Estimates, from a fitted model

For each compound: ML-estimated total thermal conductivity [W/(cm K)]; ML-estimated enthalpy of formation [eV/atom]
Cs$_5$Hg$_2$Br$_5$Cl$_4$ 0.00397 -1.7
La3Ge4 0.0262 -0.9
NiAs$_3$ 0.162 -0.19
Zr$_5$P$_2$Si$_2$ 0.074 -1.2
Ti$_{0.3}$Hf$_{0.7}$Te$_2$ 0.0167 -0.9
CsYW$_2$O$_8$ 0.0252 -2.7
Nd(AgS)$_3$ 0.0052 -0.9
TiZn$_{1.87}$Al$_{1.13}$ 0.461 -0.35